orthorhombic intermetallic MnPd4Ag (Pmmm)
functional: ML-DFT (r2SCAN)
magnetization: 0.007 T